Estimates, from a fitted model

Columns: ML-estimated refractive index n; ML-estimated band gap energy [eV]
KIBr2 (R-3m) | 1.81 2.23
AlAg3O3 | 2.30 2.02
SrBr2(H2O)2 | 1.71 6.02
VBi2NCl14 | 2.10 2.17
Mg0.056Hf0.0549Zr0.0011Al0.888N | 2.16 5.45
Tl2WO4 | 2.08 3.41
(NH4)2SnF6 (Fm-3m) | 1.45 6.85
LiPdF3 | 1.75 2.80
Mn0.98Fe0.01Sn0.9312Ti0.0388Sc0.04B2O6 | 1.85 3.21
CsNa2InSb2 | 3.27 0.69
YSc3I10O28 | 2.00 4.39
Na2Ge2O5 | 1.60 4.85
PbBr4 | 2.28 2.12
Ba2Ca3GeTe3O13 | 1.89 3.94
Pb2GeI2O3 | 2.33 2.96
Ge0.0618Sn0.9682Te | 3.80 0.24